Surrogate-model predictions

Calculations on a sodium–carbon defect pair (Na_Hf–C_O) in baddeleyite-type hafnium(IV) oxide with estimated HSE06 hybrid DFT yield a binding energy E_b (energy cost of separating the pair) for C_O (q = +2) + Na_Hf (q = -3) ⇌ (C_O–Na_Hf) (q = -1) of 2.51 eV.
With ML-predicted HSE06 hybrid DFT, we obtain for As on C's site next to interstitial C in 4H-SiC (P63mc) a binding energy E_b (energy cost of separating the pair) for neutral pair from neutral constituents of 1.18 eV.